Estimated by a model fitted to DFT

alpha-Al2O3 (R-3c), Cd_Al-V_Al pair by surrogate HSE06 (remark: shallow levels aren't counted) => transition level below conduction band (0/-1) 6.65 eV
fluorite CaF2, C on Ca's site next to Y on Ca's site by ML-estimated HSE06 => charge-conserving binding energy for C_Ca(-3) + Y_Ca(+1) → C_Ca–Y_Ca(-2) 1.65 eV
Si (Fd-3m), iron hopping via vacancies, diamond-cubic, on Si's site, paired with a vacancy of Si, charge -1 by ML-estimated r2SCAN => migration barrier 1.37 eV
litharge-type SnO, first-neighbour pair formed by one O atom in an interstitial position and substitutional C on the O site by surrogate HSE06 => charge-conserving binding energy for C_O(0) + O_i(0) + 2 h⁺ → C_O–O_i(+2) 3.37 eV
Hf0.5Zr0.5O2 in hafnia's polar orthorhombic form, with Hf and Zr in alternate (001) planes, substitutional Al on the Zr site paired with an empty Hf lattice site at nearest-neighbour distance by surrogate HSE06 => charge-conserving binding energy for Al_Zr(-1) + v_Hf(0) → Al_Zr–v_Hf(-1) 0.83 eV
wurtzite GaN, carbon in place of one nitrogen atom paired with calcium in place of one gallium atom by ML-estimated HSE06 (remark: shallow levels aren't counted) => energy of the 0/-1 transition above the valence band top 0.84 eV
monoclinic Ga2O3, tungsten on the gallium site beside tellurium in place of one oxygen atom by ML-estimated HSE06 (remark: shallow levels aren't counted) => CBM-referenced depth of ε(+3/+2) 2.34 eV
zinc-blende CdTe, substitutional As on the Cd site directly beside one N atom in place of a host Te atom by ML-HSE06 => binding energy in the neutral charge state 1.82 eV